These calculated values have been blurred a little, so none is exact.

The table lists the approximate r²SCAN migration barrier for 3D diffusion for interstitial Be (Be_{i}) diffusion in boron monoarsenide (BAs) (F-43m, no. 216, zinc-blende, +2 charge state) as 1.89 eV.
Modelling interstitial Mg (Mg_{i}) diffusion in tin(IV) oxide (SnO2) (P42/mnm, no. 136, rutile, +2 charge state) with approximate HSE06, one finds that the [0 0 1] migration barrier is 0.3 eV.
Here the migration barrier for 3D diffusion for interstitial Fe (Fe_{i}) diffusion in zinc telluride (ZnTe) (neutral, unpaired electrons: 2) (remark: The search reached its limit of time before it had tried every likely hop, so a lower path is likelier than usual; By HSE06's final energies the form with 4 unpaired electrons is 0.06 eV lower, but its own barrier failed a test) is given by approximate r²SCAN as about 0.31 eV.
Next is interstitial vanadium diffusion in lithium metatantalate (LiTaO3) (R3c, no. 161, rhombohedral, +5 charge state) (remark: The lowest form's or the saddle's largest moves, in the smaller cell and then in HSE06, add up to over 0.8 Å, so HSE06's value is less sure), where approximate HSE06 puts the migration barrier for 3D diffusion at 3.15 eV.
For interstitial Ta (Ta_{i}) diffusion in zinc monoselenide (ZnSe) (+2 charge state, unpaired electrons: 3) (remark: If the spin changes on the way, to 1 unpaired electrons, the barrier in r2SCAN could be as low as 1.30 eV), approximate r²SCAN gives the migration barrier for 3D diffusion as about 1.9 eV.
Based on approximate r²SCAN, the (0 0 1) in-plane migration barrier for interstitial Au (Au_{i}) diffusion in moly disulfide (MoS2) (P63/mmc, no. 194, bulk 2H, +1 charge state) (remark: r2SCAN's barrier changed by -0.11 eV from the smaller supercell to the larger, so it may not be converged in the cell's size) is estimated at about 0.2 eV.
The approximate r²SCAN data give the [0 1 0] migration barrier for interstitial Li (Li_{i}) diffusion in indium gallium zinc oxide (InGaZnO4) (P2/m, no. 10, ordered crystalline, +1 charge state) as about 0.8 eV.
Question: For interstitial Sn (Sn_{i}) diffusion in tungsten(IV) selenide (WSe2) (P63/mmc, no. 194, bulk 2H, +2 charge state) (remark: r2SCAN's barrier changed by -0.26 eV from the smaller supercell to the larger, so it may not be converged in the cell's size), what is the (0 0 1) in-plane migration barrier in approximate HSE06? Answer: about 1.33 eV.
Checked the approximate r²SCAN migration barrier for 3D diffusion for interstitial Cu (Cu_{i}) diffusion in titanium(IV) oxide (TiO2) (I41/amd, no. 141, anatase, +1 charge state) and got 0.31 eV.
The approximate r²SCAN data give the [0 1 0] migration barrier for interstitial K (K_{i}) diffusion in hafnium(IV) oxide (HfO2) (P21/c, no. 14, monoclinic, +1 charge state) as about 2.4 eV.
